Estimates, from a fitted model

ML-estimated Young's modulus [GPa]
Ti2CSe | 264
ReRu2 | 498
HfPRh | 267
CrPdRu (Fm-3m) | 270
Mn2GaB2 | 226
Ga4Rh | 137
Nd0.55Mg0.45B6 (Pm-3m) | 329
Pt0.73Rh0.27 (Fm-3m) | 217
Hf0.05Ti0.95C0.14N0.77 | 448
GaP3N | 118
CrAl2Sb2 | 88
Fe3.85Ge0.15N0.95 | 128
Pr2Er2Ti6Fe2O21 | 208
AuBi2 | 56
Cr0.97Mn0.03N0.97 | 428
Ta0.54Fe0.3Al0.144Zn0.016 | 249
SiNb4P12 | 212
Nb5GaSi3 | 284
Pd8Ni5 | 170
Ag3Rh(VO4)2 | 66
Sm2CaAl2O7 (I4/mmm) | 262
H3Te4 | 19.1
NdRh2B2C | 164
Ti3Cr2NCl6 | 67
SmRhP | 133
Sc3TlFe | 103
Na0.99Li0.01 | 4.60
GeB2 | 284
TaRuO4 (P42/mnm) | 250
Ni3.04Al0.88Co0.032Ta0.048 | 220
Hf0.9Al0.1 | 139
NdAl0.36Si1.64 | 118